These calculated values have been blurred a little, so none is exact.

Going by approximate HSE, the interfacial segregation energy (Si bulk reference) for Sb in place of Ge or Si at the interface of Si0.5Ge0.5 on Si(111) (1.95×10¹⁴ per cm²) (remark: the alloy is an ordered stand-in) should be about 0.1 eV.
Property: energy to transfer the dopant from the Si0.75Ge0.25 interior to the interface; system: substitutional Sn on Ge or Si sites at the Si/Si0.75Ge0.25(001) heterointerface (1.66·10¹⁴ at./cm²) (remark: the alloy is an ordered stand-in); approximate HSE value: about -0.1 eV.
What does approximate HSE give for the interfacial segregation energy (Ge bulk reference) of Ge on (001)-oriented Si0.25Ge0.75 with Al occupying Ge or Si lattice sites at the interface (1.59·10¹⁴ at./cm²) (remark: the alloy is an ordered stand-in)? about 0.06 eV.
The approximate r²SCAN value of the energy to transfer the dopant from the In0.25Ga0.75N interior to the interface for interstitial Cu at the In0.25Ga0.75N/GaN(0001) interface (0.95·10¹⁴ at./cm²) is about 0.0 eV.
